Read every value below as a machine-learned estimate of what the stated method would give, not as a calculation or measurement. Some random noise has been added.

The predicted binding energy (positive if they attract) (between neutral defects) for the (B_Be–Crᵢ) defect complex in bromellite (BeO), using ML-estimated HSE, is 1.0 eV.
We report the ML-estimated HSE association energy for neutral defects (energy released on pairing) for Ru on Ge's site next to interstitial Sc in zinc-blende SiGe (F-43m, an ordered alloy) as about 1.9 eV.
If ML-estimated HSE is used for the (Ni_i + Ge_Si) complex in elemental silicon, the resulting binding energy of the complex (neutral defects, energy released on pairing) is -0.2 eV.
The ML-estimated r²SCAN data give the segregation energy (final minus initial energy as the dopant leaves the semiconductor interior for the best interface site) for an interface between YZn3 and Si(110) containing a single Mo interstitial (remark: an idealized interface) as -2.16 eV.
The short answer is that the ML-estimated r²SCAN relaxed adhesion energy (work per area to split the interface, minimized over which surface keeps the impurity) for Ag(111) deposited over 5.9e14 atoms/cm² of N on TaN-terminated Ta2N(-12-11) (remark: not checked against measurements) is about 1.4 J m-2.
For Be substituting for Si at the plane of contact between TaC and Si(110) (remark: an idealized interface), ML-estimated r²SCAN gives the segregation energy per atom (most stable interface position minus a position inside the semiconductor) as -1.2 eV.
The association energy for neutral pair from neutral constituents (energy released on pairing) for Pd at a substitutional site complexed with an interstitial Ti atom (Pd_Ge–Tiᵢ) in Ge (germanium), according to ML-estimated HSE, is about 2.3 eV.
